formula, symmetry, functional, result
monoclinic Bi2Zn7Mg5LaSr3, C2/m, ML-r²SCAN, ħω_p 3.0 eV
monoclinic IrSn6Se5, C2/m, ML-r²SCAN, plasma energy ħω_p (r2SCAN) 2.4 eV
tetragonal Pt2Pd2CuGa2Cr, P4, ML-r²SCAN, ħω_p 3.3 eV
monoclinic Ga3Ti16Ca2Te34, P2, ML-r²SCAN, ħω_p 0.8 eV
FeNi5, C2/m, ML-r²SCAN, ħω_p 6.4 eV
MnCd2In4Pb2, P-1, ML-r²SCAN, ħω_p 4.4 eV
tetragonal CoNiLaP2, I-4m2, ML-r²SCAN, ħω_p 3.9 eV
orthorhombic Al3Cu2Ti, Pmc21, ML-r²SCAN, ħω_p 3.0 eV
tetragonal InSb3Pt3Se2, P4/mmm, ML-r²SCAN, ħω_p 3.5 eV
monoclinic V14Cr7Co21SbPd3, Cm, ML-r²SCAN, ħω_p 1.7 eV
rhombohedral IrMgBaGe, R3m, ML-r2SCAN+rVV10, ħω_p 4.1 eV
orthorhombic Ga3AuCa, Cmcm, ML-r²SCAN, ħω_p 5.4 eV
Ba2BiMgO6, Fm-3m, ML-r²SCAN, ħω_p 1.7 eV
monoclinic HgBeTi3Yb3S12, C2/m, ML-r²SCAN, ħω_p 0.7 eV
La3PdGe3, C2/m, ML-r²SCAN, ħω_p 1.7 eV
monoclinic Rh9Ni3Zr8La16, Cm, ML-r²SCAN, ħω_p 1.9 eV